README: all listed values are machine-learned estimates of what the stated method would give and should not be cited as calculations or measurements. Some random noise has been added.

For reference, the ML-estimated HSE06 complex binding energy (> 0 is attractive) for neutral pair from neutral constituents for an interstitial Co atom complexed with Mn at the Ge position in zincblende SiGe (#216, alloy in an ordered configuration) is 2.2 eV.
The ML-estimated r²SCAN prediction for the segregation energy per atom (most stable interface position minus a position inside the semiconductor) of a single N atom replacing Si at an interface site in the W (bcc)/Si(110) stack (remark: an idealized interface) is -2.0 eV.
This section concerns the CuZn(110)-on-TaN(001) (rock salt structure) interface carrying Mg at 10.4 atoms per nm² (remark: not checked against measurements), whose relaxed separation work in ML-estimated r²SCAN is about 1.52 J/m^2.
For the beryllium-gold pair (Be(Si)–Au(Si)) in diamond cubic Si, the complex binding energy for neutral defects (positive if bound) at the ML-estimated HSE06 level of theory is 1.0 eV.
ML-estimated r²SCAN puts the dopant segregation energy (positive if the dopant prefers the semiconductor interior to every interface site) for the Ti3Au/Si(001) interface with one Te atom in place of a host Si atom (remark: an idealized interface) at -1.7 eV.
The pairing energy for neutral pair from neutral constituents (> 0 is attractive) that ML-estimated HSE06 assigns to Pt on Ge's site next to Se on Ge's site in diamond-cubic Ge (Fd-3m) is 1.4 eV.
System: a pair made of N on a lattice site and an Ag interstitial in diamond-cubic Ge; functional: ML-estimated HSE06; association energy (positive means attraction) for neutral pair from neutral constituents: 1.5 eV.
For a system consisting of SiO2(111) (α-cristobalite structure) covered first with 9.5 atoms/nm² of F and then with W(110) (remark: this method failed a lab check: a work of adhesion's change between two substrates), the ML-estimated r2SCAN+rVV10 impurity-modified work of separation is 0.68 J/m^2.
Our ML-estimated HSE06 estimate of the total binding energy for a vacancy with three Se on neighbouring lattice sites in Si-I (remark: all defects neutral) is 7.8 eV.
System: a film of Pt(001) on WO3(010) (monoclinic tungsten trioxide structure) with Mn at 7.2 atoms per nm² at the interface (remark: not checked against measurements); functional: ML-estimated r²SCAN; work of separation (relaxed, with the impurity staying on whichever surface gives the lower energy): about 1.4 J/m^2.
The predicted segregation energy (energy change on moving the dopant from inside the semiconductor to its most stable interface site) for a single Fe interstitial at the buried interface of PdCoO2-covered Si(111) (remark: an idealized interface), using ML-estimated r²SCAN, is -0.68 eV.
We report the ML-estimated HSE06 association energy (energy cost of separating the pair) for neutral pair from neutral constituents for Ca on Si's site next to Ni on Si's site in zinc-blende SiGe (F-43m, an ordered alloy) as 0.78 eV.
For a system consisting of a defect pair of an interstitial H atom and Zr on the B site in c-boron nitride, the ML-estimated HSE06 pairing energy (neutral pair from neutral constituents, > 0 is attractive) is 1.3 eV.
When platinum at an interstitial site complexed with a lithium atom occupying a germanium lattice site in zinc-blende SiGe (an ordered alloy) is treated with ML-estimated HSE06, the binding energy (positive if they attract) (between neutral defects) is 4.2 eV.
